Hf5Mn2O14 in #65 by ML-r2SCAN+U -> mass density 8.59 g/cm³